Properties predicted by machine learning for real and hypothetical materials (not simulated directly):

ML-DFT (r2SCAN) run on SmCu2Al3 (space group P6/mmm) (remark: without LO-TO splitting) finished: maximum zone-center phonon frequency (no LO-TO splitting) = 390 cm^-1
ML-r2SCAN with HSE06 band edges run on NbRh on F-terminated diamond(001) (remark: this method failed a lab check) finished: electron Schottky barrier = 0.75 eV
ML-DFT (r2SCAN) run on Li2MnSnS4 (space group Pna21) finished: effective hole mass = 4.9 mₑ
ML-HSE06 + SOC run on junction between In0.875Ga0.125As0.625P0.375 and GaAs grown on InP(001) (remark: this method failed a lab check) finished: VBM of In0.875Ga0.125As0.625P0.375 relative to GaAs = -0.24 eV
ML-DFT (r2SCAN) run on a-SiO2-Ta2O5-Sc2O3 (26.5 mol% Ta2O5 and 6 mol% Sc2O3, balance SiO2) (remark: a learned potential made the glass) finished: predicted E_gap (incl. tail states) = 3.94 eV
ML-DFT (r2SCAN) run on LiMn2NS (space group P4mm) finished: predicted electronic band gap = 0.57 eV
ML-DFT (r2SCAN) run on a-Se49As41Sb10 (remark: a learned potential made the glass) finished: static k value = 14.5
ML-r2SCAN+rVV10 run on amorphous Ga29Ge15Se50Ta6 (remark: a learned potential made the glass) finished: ρ = 5.27 g/cm³
ML-r2SCAN+rVV10 with HSE06 band edges run on Bi6WO12 (space group R-3), Mn(O), optimal growth conditions for forming the defect (remark: further charges may be stable) finished: defect formation enthalpy with the Fermi energy at midgap = 2.27 eV
ML-r2SCAN+U run on Sr3Fe2O5 (space group Immm), (011) surface, from the bulk band edges finished: ionization potential (IP) = 3.19 eV
ML-r2SCAN+U run on Mg3VO4(10-1) (space group P2/c), from the bulk band edges finished: ionization potential (IP) = 2.49 eV
ML-DFT (r2SCAN) run on aluminum containing dissolved beryllium at 450 kelvin finished: free energy of solute segregation to grain boundaries = -0.38 eV
ML-r2SCAN+rVV10 run on amorphous Ge60As22Te11S7 (remark: a learned potential made the glass) finished: ρ = 5.07 g/cm³
ML-r2SCAN+rVV10 run on CdBeSi2N4 (space group I-4) finished: electron band mass = 0.38 mₑ
ML-r2SCAN with HSE06 band edges run on Zn4SeS3 (space group R3m), Pd(Zn), optimal growth conditions for forming the defect (remark: further charges may be stable) finished: defect formation enthalpy with the Fermi energy at midgap = 1.11 eV
ML-DFT (r2SCAN) run on a-La0.58Y0.24Al0.18O1.5 (remark: a learned potential made the glass) finished: static k value = 21.6
ML-DFT (r2SCAN) run on Co72Ti12Ta11Fe5 metallic glass (remark: a learned potential made the glass) finished: ρ = 9.61 g/cm³
ML-r2SCAN+rVV10 run on Lu2Se2O (space group C2/m), T = 300 K finished: monoisotopic lattice thermal conductivity = 4.2 W m-1 K-1
ML-r2SCAN+rVV10 with HSE06 band edges run on rhombohedral CaSnO3(0001) covered by tetragonal InGaP2(100) [zincblende (110)], fit 2 finished: VBM of InGaP2 relative to CaSnO3 = 1.68 eV
ML-r2SCAN with hybrid band edges, after melting in r2SCAN run on Ge covered by amorphous La2Ba2O5 (remark: this method failed a lab check) finished: conduction band offset (La2Ba2O5 minus Ge) = 2.12 eV
ML-r2SCAN with HSE06's shift run on a-SnO2-ZnO-SiO2-Al2O3 (27.4 mol% ZnO, 24.2 mol% SiO2 and 5.3 mol% Al2O3, balance SnO2) (remark: a learned potential made the glass; this method failed a lab check) finished: predicted Tauc gap energy ET = 3.06 eV
ML-r2SCAN+rVV10 run on Rh(111) deposited on C(110) (diamond structure) (remark: this method failed a lab check) finished: work of separation (WoS) = 5.07 J m-2
ML-r2SCAN with HSE06's shift run on a-La0.43Si0.4Al0.17O0.76N0.62 (remark: a learned potential made the glass; this method failed a lab check) finished: predicted Tauc gap energy ET = 3.98 eV
ML-DFT (r2SCAN) run on Pd2AuZn (space group P4/mmm), (110) surface finished: work function = 4.81 eV
ML-DFT (r2SCAN) run on scandium (space group Im-3m), dilute Mn impurity finished: enthalpy of solution from the pure element = 0.19 eV
ML-DFT (r2SCAN) run on Ga2AsP(001)–V3Ir interface finished: interfacial energy σ = 1.10 J m-2
ML-r2SCAN with HSE06's shift run on a-Te44Ge29Se27 (remark: a learned potential made the glass; this method failed a lab check) finished: predicted Tauc gap energy ET = 0.81 eV
ML-DFT (r2SCAN) run on V2Al5Ge (space group P4/mmm), neutral v(Ge), Ge-rich regime finished: formation enthalpy = 1.29 eV
ML-hybrid DFT (HSE06) run on Ra3MgNb4Cu3Ru2O21 (space group Pm) finished: predicted electronic band gap = 1.66 eV
ML-DD-RSH-CAM run on Na4Mg3H10 (space group Cmce), Fe on Mg's site (remark: further charges may be stable) finished: (+/0) defect level above the top of the valence band = 3.20 eV
ML-DFT (r2SCAN) run on orthorhombic lithium thioindate(100) finished: ionization potential (IP) = 6.32 eV
ML-DFT (r2SCAN) run on molybdenum tetrafluoride(001) (space group I4/mmm) finished: ionization potential (IP) = 7.29 eV